Estimated by a model fitted to DFT

compound	space group	case	theory	charge-conserving binding energy for Ag_Hf(-3) + N_O(0) → Ag_Hf–N_O(-3) [eV]
o-HfO2	Pca21	complex of Ag on the Hf site and N substituting for O	ML-estimated HSE06	0.35